ML-r2SCAN+rVV10 shifted to the HSE06 gap predicts that KYSeS (R3m) has an Abbe number of 13. ML-r2SCAN shifted to the HSE06 gap predicts that Li14Ta8Cr3Ag9S36 (P21/c, #14) has a c-axis refractive index at 589 nm of 2.9. ML-DFT-r2SCAN predicts that Mg2Zn3Ag (R-3m, #166) has a T_vis of a 10 nm film of 15 %. ML-r2SCAN+rVV10 gives Os7H7SrNS6 (C2/c, #15) a phonon cutoff frequency of 2156 cm^-1. ML-DFT-r2SCAN predicts that TaNb5C6 (C2/m) has an elastic tensor component C13 of 192 GPa. ML-r2SCAN shifted to the HSE06 gap predicts that Sr2YNbO6 (C2/m) has an Abbe number of 31. ML-DFT-r2SCAN gives Mg3Pd12Au (P4/mmm, #123) a reflectance R(λ_dip) of 56 %. ML-DFT-r2SCAN gives YNi6Pt6 (Immm, #71) an elastic tensor component C66 of 88 GPa. ML-r2SCAN shifted to the HSE06 gap gives NiCaO2 (Pmmn, #59) a direct absorption onset at α = 1 μm⁻¹ of 4.3 eV. ML-r2SCAN+rVV10 predicts that BaGd6FeSn4Bi4 (P3m1) has a figure of merit ρ_0λ of 102 ×10⁻¹⁶ Ω m². ML-DFT-r2SCAN predicts that Sr2LuTaO6 (Fm-3m, #225) has a Young's modulus (Y) of 226 GPa. ML-r2SCAN+rVV10 with HSE06 band edges predicts that a film of hexagonal TiSe(10-10) on cubic ZrO2(111) (remark: this method failed a lab check) has a hole barrier height of 4.2 eV. ML-r2SCAN+U shifted to the HSE06 gap gives MgTiZnO4 (Imma, #74) a 589 nm refractive index of 2.1. ML-DFT-r2SCAN predicts that InGe (P21/m) has a ratio of absorption cross-section to particle volume for a small sphere suspended in water at wavelengths of 400 to 700 nm of 8.1 μm²/μm³. ML-r2SCAN+rVV10 gives amorphous As24Ba27Se14Te35 (remark: a learned potential made the glass) an average distance between bonded atoms of 2.81 Å. ML-DFT-r2SCAN predicts that Y7InB2IrRh (R-3m) has a relative change in magnetic moment per unit volumetric strain, (dM/M)/(dV/V) of 2.2. ML-DFT-r2SCAN gives Yb2Y6Mn3Ni9Pd2 (P-4) a net magnetic moment μ of 0.01 μB per atom. ML-DFT-r2SCAN gives SrYZnAu3 (Fmmm, #69) a mean atomic volume of 23 Å³ per atom. ML-DFT-r2SCAN predicts that Sn3Ru4Ga12 (P63/mmc, #194) has a spectral reflectance R(λ) at 650 nm of 53 %. ML-r2SCAN+U gives MgNiCr4O8 (Cm, #8) an estimated smallest direct gap of 2.5 eV. ML-r2SCAN+rVV10 predicts that tetragonal MnPd(110) on an orthorhombic Cu3Sn(021) substrate, lattice match 4 has a contact potential of -0.4 eV. ML-r2SCAN+rVV10 predicts that Ba4La4NiAs8Pd7 (P-3m1) has an imaginary dielectric function ε_2 (interband only) at 1 eV of 11. ML-DFT-r2SCAN gives SrPdGa (Pnma, #62) an imaginary dielectric function ε_2 (interband only) at 0.75 eV of 42. ML-r2SCAN+rVV10 gives Bi(0001) in contact with In2O3(0001) (corundum type) (remark: this method failed a lab check) a Young–Dupré contact angle of 8 °.